A fitted model's guesses for materials that may not exist (not first-principles results).

crystal & space group & system & method & result \\
\hline
Rb6OI4 & R-3c, rhombohedral & at a temperature of 300 K & ML-r2SCAN+rVV10 & frequency at 50% cumulative lattice thermal conductivity 20.6 cm-1 \\
Er2Mn8Al16GeRu3 & I4/mmm, tetragonal & - & ML-r²SCAN & small-sphere absorption in water over the 400–700 nm range 14.9 μm²/μm³ \\
ordered Ba0.5Sr0.5Te & P21, monoclinic & - & ML-r2SCAN+rVV10 & predicted smallest direct band-gap energy Eg,dir 2.20 eV \\
Ag2HgSnTe2Se2 & Fmm2, orthorhombic & - & ML-r2SCAN+rVV10 & magnetic moment per atom 0.000 Bohr magnetons per atom \\
La2RuAg & P4/mmm & - & ML-r²SCAN & imaginary part of the dielectric constant due to interband transitions at 1.5 eV 23.9 \\
Ba2Cd5Ag3Ir & Fmmm, orthorhombic & - & ML-r²SCAN & universal anisotropy index A^U 1.23 \\
BAsO3 & Pnma, orthorhombic & - & ML-r2SCAN+U and HSE06 & IR intensity of the most intense mode 1690 km/mol \\
Th2Cu5Al5 & Pmmm, orthorhombic & - & ML-r²SCAN & ρ0 × λ 17.8 ×10⁻¹⁶ Ω m² \\